{"compound": "triclinic Mn₁₈O₁₇(O₂)", "space_group": "P1", "system": "(001) face", "method": "ML-r2SCAN+U+rVV10", "E_surf [J/m2]": 1.0}
{"compound": "orthorhombic ScNbO₄", "space_group": "Cmmm", "system": "(001) face", "method": "ML-r2SCAN+U", "E_surf [J/m2]": 1.1}
{"compound": "orthorhombic In₆O", "space_group": "P222₁", "system": "(201) face", "method": "ML-r2SCAN meta-GGA", "E_surf [J/m2]": 0.4}
{"compound": "SbS2I6", "space_group": "P-1", "system": "(011) surface", "method": "ML-r2SCAN+rVV10", "E_surf [J/m2]": 0.1}
{"compound": "orthorhombic Ta₃Co₂VAu", "space_group": "Cmmm", "system": "(010) face", "method": "ML-r2SCAN meta-GGA", "E_surf [J/m2]": 2.1}
{"compound": "hexagonal Mn₃Pd", "space_group": "P6₃/mmc", "system": "(0001) face", "method": "ML-r2SCAN meta-GGA", "E_surf [J/m2]": 1.5}
{"compound": "Ti4NbP5", "space_group": "I4/m", "system": "(001) surface", "method": "ML-r2SCAN meta-GGA", "E_surf [J/m2]": 0.9}
{"compound": "tetragonal SiSe₂", "space_group": "I4₁22", "system": "(100) face", "method": "ML-r2SCAN meta-GGA", "E_surf [J/m2]": 0.2}